Output of a DFT surrogate (not calculations)

When the PtSe2 monolayer/Ni(100) interface is calculated with ML-r²SCAN+rVV10, the ideal work of separation (unrelaxed) is 1.8 J/m².
When monolayer MoTe2 on Re(10-10) is calculated with ML-r²SCAN+rVV10, the ideal work of separation (unrelaxed) is 1.6 J/m².
We ran ML-r²SCAN+rVV10 on the GeSe monolayer/Pd(100) interface and found that its ideal work of separation (unrelaxed) is 2.9 J/m².
We ran ML-r²SCAN+rVV10 on the ZrS3 monolayer/TiN(100) interface and found that its ideal work of separation (unrelaxed) is 1.3 J/m².
We ran ML-r²SCAN+rVV10 on the WSe2 monolayer/Ti3C2Cl2 interface and found that its ideal work of separation (unrelaxed) is 0.3 J/m².
We ran ML-r²SCAN+rVV10 on the HfSe2 monolayer/Ta2Se interface and found that its ideal work of separation (unrelaxed) is 0.4 J/m².
When the PtSe2 monolayer/NiSi2(110) interface is calculated with ML-r²SCAN+rVV10, the ideal work of separation (unrelaxed) is 0.5 J/m².
When the WS2 monolayer/Fe(100) interface is calculated with ML-r²SCAN+rVV10, the ideal work of separation (unrelaxed) is 1.1 J/m².
When the MoSi2N4 monolayer/TiC(100) interface is calculated with ML-r²SCAN+rVV10, the ideal work of separation (unrelaxed) is 0.4 J/m².
We ran ML-r²SCAN+rVV10 on the MoSi2N4 monolayer/Td-MoTe2 interface and found that its ideal work of separation (unrelaxed) is 0.3 J/m².
When monolayer PtS2 on NiTe2 is calculated with ML-r²SCAN+rVV10, the ideal work of separation (unrelaxed) is 0.3 J/m².
When the ZrNCl monolayer/TaSe2 interface is calculated with ML-r²SCAN+rVV10, the ideal work of separation (unrelaxed) is 0.2 J/m².
When the MoS2 monolayer/Pt3Sn(111) interface is calculated with ML-r²SCAN+rVV10, the ideal work of separation (unrelaxed) is 0.9 J/m².
When monolayer GaS on ZrSiTe is calculated with ML-r²SCAN+rVV10, the ideal work of separation (unrelaxed) is 0.2 J/m².
We ran ML-r²SCAN+rVV10 on the PdS2 monolayer/NiAl(110) interface and found that its ideal work of separation (unrelaxed) is 1.7 J/m².
We ran ML-r²SCAN+rVV10 on the antimonene monolayer/Ti(10-10) interface and found that its ideal work of separation (unrelaxed) is 5.0 J/m².
We ran ML-r²SCAN+rVV10 on monolayer PdS2 on Sb(0001) and found that its ideal work of separation (unrelaxed) is 0.3 J/m².
When the SnO monolayer/Cu3Au(111) interface is calculated with ML-r²SCAN+rVV10, the ideal work of separation (unrelaxed) is 1.2 J/m².
When the SnS monolayer/Mg(0001) interface is calculated with ML-r²SCAN+rVV10, the ideal work of separation (unrelaxed) is 0.5 J/m².
We ran ML-r²SCAN+rVV10 on monolayer MoSSe (S side down) on TiN(100) and found that its ideal work of separation (unrelaxed) is 0.8 J/m².
We ran ML-r²SCAN+rVV10 on monolayer WSSe (S side down) on PdBi2 and found that its ideal work of separation (unrelaxed) is 0.3 J/m².
We ran ML-r²SCAN+rVV10 on the ZrSe2 monolayer/NbN(100) interface and found that its ideal work of separation (unrelaxed) is 1.4 J/m².
We ran ML-r²SCAN+rVV10 on the MoSSe monolayer (S side down)/In(101) interface and found that its ideal work of separation (unrelaxed) is 0.5 J/m².
When the ZrS2 monolayer/VN(100) interface is calculated with ML-r²SCAN+rVV10, the ideal work of separation (unrelaxed) is 0.9 J/m².
We ran ML-r²SCAN+rVV10 on the GaTe monolayer/TiS2 interface and found that its ideal work of separation (unrelaxed) is 0.2 J/m².
We ran ML-r²SCAN+rVV10 on the HfS2 monolayer/Bi(01-12) interface and found that its ideal work of separation (unrelaxed) is 0.3 J/m².
We ran ML-r²SCAN+rVV10 on the TiS3 monolayer/NiTe2 interface and found that its ideal work of separation (unrelaxed) is 0.3 J/m².
When monolayer HfS2 on Sn(101) is calculated with ML-r²SCAN+rVV10, the ideal work of separation (unrelaxed) is 0.4 J/m².
When the ZrSe2 monolayer/1T-TaSe2 interface is calculated with ML-r²SCAN+rVV10, the ideal work of separation (unrelaxed) is 0.3 J/m².
When the SnSe2 monolayer/TaN(110) interface is calculated with ML-r²SCAN+rVV10, the ideal work of separation (unrelaxed) is 5.5 J/m².
We ran ML-r²SCAN+rVV10 on the h-BN monolayer/Pd(110) interface and found that its ideal work of separation (unrelaxed) is 0.7 J/m².
We ran ML-r²SCAN+rVV10 on the phosphorene monolayer/TiN(100) interface and found that its ideal work of separation (unrelaxed) is 0.9 J/m².